Properties predicted by machine learning for known or invented materials (not first-principles results)

Sr3AlN3 [P63/m, #176]
functional: ML-r2SCAN meta-GGA
specific isochoric heat capacity c_v at T = 298 K: 0.436 J/(g K)

CuCr3(PO4)4 [P-4]
functional: ML-r²SCAN+U
energy offset ΔE to the next same-spin valence band: 0.130 eV

MgSc2Pd5 [I4/mmm, #139]
functional: ML-r2SCAN meta-GGA
width of the photon-energy range with hyperbolic dispersion: 0.000 eV

InAs/Al0.625In0.375As heterojunction on In0.875Ga0.125As(001)
functional: ML-HSE06 + spin-orbit coupling
estimated E_g(In0.375Al0.625As): 1.27 eV

LuCo2Tl [Pmma, #51]
functional: ML-r2SCAN meta-GGA
compressional wave velocity: 3.56 km s⁻¹

Zr2Co2PdBi [F222, #22]
functional: ML-r2SCAN meta-GGA
specific isochoric heat capacity c_v at T = 298 K: 0.231 J/(g K)

LiNd3Ru2O9 [P-3m1, #164]
functional: ML-r2SCAN meta-GGA
V/N: 12.0 Å³/atom

Mn7CrGa28Fe [Pc, #7]
functional: ML-r2SCAN meta-GGA
reflectivity for light of wavelength 633 nm: 58.7 %

ZrTi7ZnRu2W8 [P1, #1]
functional: ML-r2SCAN meta-GGA
elastic stiffness C66: 70.1 GPa

TiMnRu [P63/mmc, #194]
functional: ML-r2SCAN meta-GGA
N(E_F) with SOC: 0.521 per eV per atom

Ga3ScN4 [P-43m], Ga on Sc's site, in the growth that favours it most
functional: ML-r²SCAN with HSE06 band edges
remark: further charges may be stable
defect formation energy at the valence band maximum (q = 0): -0.09 eV

GdAmV2O8 [I-4m2, #119]
functional: ML-r²SCAN shifted to the HSE06 gap
birefringence Δn at long wavelengths: 0.147